Surrogate-model predictions

We ran ML-r2SCAN+rVV10 on P6/mmm TaB2(10-11) on P42/mnm RuO2(110) and found that its work of separation per unit area is 2.51 J/m2.